Machine-learning estimates, not calculations

1. Ga2O3 in C2/m, As hopping via vacancies, β-phase, on Ga's site, paired with a vacancy of Ga, charge -1: surrogate r2SCAN migration energy 3.14 eV
2. SiC in P63mc, +1 state of substitutional Na on the C sublattice diffusing with a C vacancy, 4H: ML-predicted HSE06 long-range migration barrier 4.63 eV
3. Sc2O3, interstitial C atoms carrying total charge 0, bixbyite: ML-estimated r2SCAN energy barrier for diffusion (excluding formation) 1.98 eV
4. monoclinic ZrO2, +1 state of diffusing As interstitials: ML-estimated r2SCAN long-range migration barrier 2.76 eV
5. C, interstitial Ru with charge +2, diamond-cubic: ML-estimated r2SCAN energy barrier for diffusion (excluding formation) 3.74 eV
6. GeO2 in P3121, diffusing As interstitials in the +1 charge state, α-quartz: surrogate r2SCAN energy barrier for diffusion (excluding formation) 0.87 eV
7. InP, Zr atom at an interstitial site [+2], zinc-blende: surrogate r2SCAN rate-limiting migration barrier 1.55 eV
8. α-Al2O3, interstitial S atom with charge 0: surrogate r2SCAN hopping barrier for long-range diffusion 1.5 eV